According to ML-r²SCAN+rVV10, the Mo(111)/SnSe2 monolayer junction has an unrelaxed interfacial cleavage energy of 6.47 J m⁻².

According to ML-r²SCAN+rVV10, the Pb(100)/HfS2 monolayer junction has an unrelaxed interfacial cleavage energy of 0.41 J m⁻².

At the ML-r²SCAN+rVV10 level, the ZrTe2/WSi2N4 monolayer junction shows an unrelaxed interfacial cleavage energy of 0.27 J m⁻².

At the ML-r²SCAN+rVV10 level, monolayer MoSSe (S side down) on Rh(110) shows an unrelaxed interfacial cleavage energy of 1.83 J m⁻².

At the ML-r²SCAN+rVV10 level, monolayer PdS2 on Sn(101) shows an unrelaxed interfacial cleavage energy of 0.43 J m⁻².

According to ML-r²SCAN+rVV10, the Co(0001)/antimonene monolayer junction has an unrelaxed interfacial cleavage energy of 1.45 J m⁻².

According to ML-r²SCAN+rVV10, the Bi(0001)/antimonene monolayer junction has an unrelaxed interfacial cleavage energy of 0.31 J m⁻².

At the ML-r²SCAN+rVV10 level, the Re(10-10)/Bi2Te3 monolayer junction shows an unrelaxed interfacial cleavage energy of 3.25 J m⁻².

According to ML-r²SCAN+rVV10, the TaS2/MoTe2 monolayer junction has an unrelaxed interfacial cleavage energy of 0.36 J m⁻².

According to ML-r²SCAN+rVV10, monolayer HfS2 on ZrN(100) has an unrelaxed interfacial cleavage energy of 1.74 J m⁻².

According to ML-r²SCAN+rVV10, the Nb2CS2/MoSSe monolayer (Se side down) junction has an unrelaxed interfacial cleavage energy of 0.36 J m⁻².

According to ML-r²SCAN+rVV10, monolayer WS2 on Tl(0001) has an unrelaxed interfacial cleavage energy of 0.44 J m⁻².

According to ML-r²SCAN+rVV10, the Tl(0001)/PtSe2 monolayer junction has an unrelaxed interfacial cleavage energy of 0.59 J m⁻².

According to ML-r²SCAN+rVV10, the CoSi2(111)/WSSe monolayer (Se side down) junction has an unrelaxed interfacial cleavage energy of 0.37 J m⁻².

At the ML-r²SCAN+rVV10 level, the Au(110)/WSSe monolayer (Se side down) junction shows an unrelaxed interfacial cleavage energy of 0.73 J m⁻².

According to ML-r²SCAN+rVV10, the Cu(110)/ZrNCl monolayer junction has an unrelaxed interfacial cleavage energy of 0.51 J m⁻².